formula	symmetry	case	functional	remark	result
NbC on GaAs(110)	-	-	ML-r²SCAN with HSE06 band edges	this method failed a lab check	electron barrier 0.46 eV
HPZr	P-6m2, hexagonal	-	ML-r²SCAN	-	predicted band gap 0.00 eV
Ruddlesden–Popper Br4Cs2Pb	-	-	ML-r²SCAN	-	electronic permittivity by r2SCAN 3.49
TiSi3 deposited on amorphous HfSiO4	-	-	ML-r²SCAN	a learned potential made the glass; this method failed a lab check	effective work function 4.26 eV
Al2Au2La	P4/nmm, tetragonal	-	ML-r²SCAN	-	resistivity at 300 K 26.9 μΩ cm
Cl10OsPu6	P-1, triclinic	-	ML-r²SCAN+rVV10	-	hole mass 9.7 m_e
Al4SiO8	C2/m	Cl on O's site, in the growth that favours it most	ML-r²SCAN with HSE06 band edges	further charges may be stable	formation energy with Fermi level in mid gap 2.03 eV
BS	R-3, rhombohedral	N dopant on a S site (NS), in the growth environment that most promotes this defect	ML-r²SCAN with HSE06 band edges	further charges may be stable	formation energy with Fermi level in mid gap 1.98 eV